Properties predicted by machine learning for materials that may not exist (not calculations):

According to ML-r2SCAN with HSE06 band edges, VPd3 in contact with ZnO(10-10) (remark: this method failed a lab check) has a Schottky barrier Φn of -0.13 eV. At the ML-r²SCAN level, aluminum vanadium iron germanide (AlV4Fe5Ge4) [P-6, hexagonal] shows a shear modulus G of 80 GPa. According to ML-r2SCAN+rVV10, Xe(110) grown on CaBeF4(001) [I4_1/a] (remark: this method failed a lab check) has an ideal work of separation of 0.12 J m-2. At the ML-r2SCANh level, NbTi2Ag2InO9 [Fmmm, orthorhombic] shows an optical permittivity ε_opt of 5.82. According to ML-r2SCAN+U and HSE06, barium cobalt fluoride (BaCoF5) [C2/c, monoclinic] has a low-frequency dielectric constant of 8.2. According to ML-r²SCAN, a-HfO2 covered by largely disordered ReRh (remark: a learned potential made the glass; this method failed a lab check) has an effective workfunction Φ_eff of 4.53 eV. According to ML-r2SCAN+rVV10, SrCaSn(001) grown on hexagonal MoTe2(0001) (remark: this method failed a lab check) has an ideal work of separation of 0.55 J m-2. According to an ML model of the study of adsorption in HSE06 (starting from r2SCAN's structures), a (201)-oriented intermetallic V6IrGa surface [Pm-3, cubic] has a ΔE_ads(CO) at the HSE06 level of -2.74 eV. According to ML-r²SCAN, a-Al2O3 covered by largely disordered Hf3Rh (remark: a learned potential made the glass; this method failed a lab check) has an effective workfunction Φ_eff of 3.65 eV. According to ML-r2SCAN+rVV10 with HSE06 band edges, a LaSn3(110) contact on KNdS2(10-14) (remark: this method failed a lab check; 4f levels left out) has a Schottky barrier Φn of 0.51 eV. At the ML-r2SCAN with HSE06's shift level, a-Hf0.38Ta0.33Al0.29O2.02 (remark: a learned potential made the glass; this method failed a lab check) shows an estimated Tauc gap of 4.95 eV. At the ML-r2SCAN+rVV10 level, Cs2Pb2NpS6 [C2/m] shows an estimated VBM–CBM gap of 0.95 eV.